Estimates for ideal, clean interfaces

compound	functional	remark	work of separation per unit area [J/m^2]
Ag (100)/Pb₂O₃ (101̄) stack	ML-estimated r²SCAN+rVV10	this method failed a lab check: work of separation	1.36
TmTl (110)/CuBSe₂ (103) stack	ML-estimated r²SCAN+rVV10	this method failed a lab check: work of separation	1.66
V₂GaC (0001)/CoGe₂ (201) stack	ML-estimated r²SCAN+rVV10	-	4.36
NbTe₄ (110)/AgInSe₂ (101) stack	ML-estimated r²SCAN+rVV10	this method failed a lab check: work of separation	0.31